Within ML-r2SCAN with HSE06 band edges, V_S in MgBeSeS in P3m1 (optimal growth conditions for forming the defect) (remark: further charges may be stable) is found to have a defect formation energy at mid-gap of 1.60 eV.

BaMg₅Ta₂O₂N₆ in P4bm was studied in ML-r2SCAN, where its optical dielectric constant equals 5.78.

Within ML-r2SCAN, the (102) surface plane of cadmium germanium diphosphide (CdGeP₂) in I4̄2d is found to have a VBM depth below vacuum of 5.49 eV.

C₂₄H₃₄O₆ in C2 was studied in ML-r2SCAN+rVV10, where its valence-band hole effective mass equals 10.7 m0.

Within ML-r2SCAN+rVV10, monolayer phosphorene on Os(0001) is found to have an unrelaxed W_sep of 3.72 J/m^2.

CsSbTeSe2 in R3m (temperature: 300) was studied in ML-r2SCAN+rVV10, where its directionally averaged lattice thermal conductivity κl at room temperature for a monoisotopic composition (Peierls–Boltzmann equation, r2SCAN) equals 0.58 W m-1 K-1.

Within ML-r2SCAN+rVV10 with HSE06 band edges, the Fe(110)/YAlO₃(010) (orthorhombic perovskite structure) interface is found to have an n-type Schottky barrier of 3.74 eV.

Within ML-r2SCAN+rVV10, PbSe(110) (Fm3̄m) covered by CaF₂(110) (Fm3̄m) (remark: this method failed a lab check) is found to have a separation work of 0.41 J/m^2.

UNiSb₂ in P4/nmm was studied in ML-r2SCAN, where its B0 equals 82 GPa.

HfO₂ with a crystalline V₃YN₄ overlayer was studied in ML-r2SCAN (remark: a learned potential made the glass), where its rigid work of separation equals 2.00 J/m^2.

Within ML-HSE06, C₁₄H₈CuN₅(111̄) in C2/c (from the bulk band edges) is found to have a VBM depth below vacuum of 5.52 eV.

Within ML-r2SCAN, the WB–4H-SiC(0001̄) interface is found to have an interfacial energy of 2.41 J/m^2.

SrSc2O4 in Cmcm was studied in ML-PBE0, where its optical dielectric constant equals 3.88.

Na3Sr4Li3Ta2O12 in C2/m was studied in ML-HSE06, where its estimated band gap Eg equals 5.24 eV.

monolayer InSe on Fe(110) was studied in ML-r2SCAN+rVV10 with HSE06 band edges (remark: this method failed a lab check), where its n-type Schottky barrier equals 0.65 eV.

amorphous Al-Si-B-Ti-O (cation ratio Al:Si:B:Ti = 41:32:20:7) was studied in ML-r2SCAN with HSE06's shift (remark: a learned potential made the glass; this method failed a lab check), where its estimated Tauc band gap equals 4.56 eV.

Al₂O₃ with a Ta₃Be overlayer was studied in ML-r2SCAN (remark: a learned potential made the glass; this method failed a lab check), where its eWF equals 3.89 eV.

Within ML-r2SCAN, Ag with Ga in solid solution (400 K) is found to have a Gibbs free energy of grain boundary segregation of -0.18 eV.

Within ML-r2SCAN, BiAlGeO₅ in C2/c is found to have a directionally averaged lattice thermal conductivity κl at room temperature for a monoisotopic composition (Peierls–Boltzmann equation, r2SCAN) of 5.0 W m-1 K-1.

Li on Hg's site in HgGa4P4Se in R3m was studied in ML-HSE06 (remark: further charges may be stable), where its (0/1-) level relative to the valence band maximum equals 0.02 eV.

the W₅Si₃–Si(110) interface was studied in ML-r2SCAN with HSE06 band edges (remark: this method failed a lab check), where its n-type Schottky barrier equals 0.54 eV.

Within ML-r2SCAN with HSE06 band edges, the Nb₃Au–β-Ga₂O₃(100) interface (remark: this method failed a lab check) is found to have an n-type Schottky barrier of 0.26 eV.

amorphous In-Ga-Ti-O (cation ratio In:Ga:Ti = 79:16:5) was studied in ML-r2SCAN+rVV10 (remark: a learned potential made the glass), where its elastic modulus equals 110 GPa.

Within ML-r2SCAN+rVV10, W₃MoSe₂S₆(011̄7) in P3m1 is found to have an E_surf of 1.58 J/m^2.

Cu3Au(111) on SrHfO3(001) (orthorhombic perovskite structure) was studied in ML-r2SCAN+rVV10 with HSE06 band edges, where its n-type Schottky barrier equals 2.31 eV.

The In–Cd antisite pair in In₂Cd in Cmcm (charge: 0) was studied in ML-r2SCAN, where its E_f (close antisite pair) equals 0.09 eV.

Within ML-HSE06, Tl₂FeF₅·H₂O in Cmcm is found to have an optical dielectric constant of 3.12.

Within ML-HSE06 + SOC, the In₀.₅Ga₀.₅Sb/Zn₀.₃₇₅Mg₀.₆₂₅Se₀.₃₇₅Te₀.₆₂₅ heterojunction, strained to ZnTe (001) (remark: this method failed a lab check) is found to have a hole barrier from In₀.₅Ga₀.₅Sb into Zn₀.₃₇₅Mg₀.₆₂₅Se₀.₃₇₅Te₀.₆₂₅ of 1.53 eV.

the Tl(0001)/LiTaO₃(112̄0) (lithium niobate structure) interface was studied in ML-r2SCAN+rVV10 (remark: this method failed a lab check), where its ideal work of separation (W_sep) equals 0.44 J/m^2.

V2Ga5 on InGaAs2(001) was studied in ML-r2SCAN, where its interfacial energy equals 0.99 J/m^2.

amorphous Si₂₄.₄Al₁₂.₆O₅₃.₅N₉.₄ was studied in ML-r2SCAN with HSE06's shift (remark: a learned potential made the glass; this method failed a lab check), where its estimated Tauc band gap equals 5.95 eV.

In₉Cu₂Ni₂Mo₂ in Cm was studied in ML-r2SCAN, where its shear modulus G equals 43.9 GPa.